Estimates for ideal, clean interfaces

surrogate r2SCAN+rVV10 run on Bi (0001)/brookite-type TiO2 (001) interface (remark: this method failed a lab check: a work of adhesion's change between two substrates) finished: separation work = 0.32 J/m²
surrogate r2SCAN+rVV10 run on rhombohedral ZnGeO3 (0001) covered by rhombohedral Sb (0001) (remark: this method failed a lab check: work of separation) finished: ideal work of separation (W_sep) = 0.45 J/m²